# Machine-learning estimates for real and hypothetical materials

When CaHo7TiCu14As7O45 (P21/c) is calculated with ML-r2SCAN, the vibrational free energy (100 K) is 65 meV/atom.
We ran ML-r2SCAN on Ta$_3$FeSi$_6$Pd$_2$ (F$\bar{4}$3m) and found that its interband ε2 (0.5 eV) is 50.
When Er$_2$MoO$_5$ (P4$_2$/m) is calculated with ML-r2SCAN (remark: 4f levels left out), the predicted band gap with spin-orbit coupling is 0.5 eV.
When BaLaAgSeS$_2$ (Cmcm) is calculated with ML-r2SCAN+rVV10, the cohesive energy is 5.0 eV/atom.
When NbCoLi (P$\bar{6}$2m) is calculated with ML-r2SCAN, the interband ε2 (5 eV) is 7.0.
We ran ML-r2SCAN on LiNd$_2$HO$_3$ (Immm) and found that its total infrared intensity is 7549 km/mol.
When Sc$_3$Sr$_4$ (I4/mmm) is calculated with ML-r2SCAN, the elastic constant (C44) is 18 GPa.
When NH4Co(HCO2)Cl2 (C2/c) is calculated with ML-r2SCAN+U+rVV10 and HSE06, the birefringence is 0.11.
We ran ML-HSE06 on BaThF$_6$ (Pmma) and found that its birefringence is 0.03.
When RbRhO$_2$ (R$\bar{3}$m) is calculated with ML-r2SCAN+U, the predicted least direct gap slope with log volume is -2.1 eV.
When Ba$_2$SrCo$_2$Ru$_4$ (P1) is calculated with ML-r2SCAN, the mean sound speed is 1.8 km/s.
When a (131)-oriented surface of Au$_2$NiF$_5$ (Cmcm) is calculated with ML-r2SCAN, the tensile surface stress averaged over directions is 0.5 N/m.
We ran ML-r2SCAN+rVV10 shifted to the HSE06 gap on C$_3$H$_9$Cl$_2$N$_5$ (P$\bar{1}$) and found that its predicted onset above band gap is 0.10 eV.
We ran ML-r2SCAN on PrCo(CN)$_6$ (P6$_3$/mmc) (300 K) and found that its lattice thermal conductivity is 2.3 W/(m K).
We ran ML-r2SCAN+rVV10 on As2Te2S (R-3m) and found that its hole mass (along c) is 0.4 m_e.
We ran ML-r2SCAN+rVV10 on Be(0001) in contact with YPO$_4$(100) (zircon structure) and found that its spacing is 2.0 Å.